Machine-learning estimates for possibly hypothetical materials:

At the ML-r²SCAN level, Ti3NbGa2Si4Ni4 [P4/mmm, #123] shows an interband ε_2 at 1 eV of 33.7. According to ML-r²SCAN, Cu2Yb(BO3)2Cl [P-1, #2] has a total magnetic moment per atom of 0.013 μB per atom. According to ML-r²SCAN, Ba7Sr4Al6Pt30 [P-6m2] has an interband ε_2 at 5 eV of 5.80. At the ML-r2SCAN+U shifted to the HSE06 gap level, VCr2Ga2Sb3Se9O3 [R3, #146] shows a n_c(589 nm) of 3.34.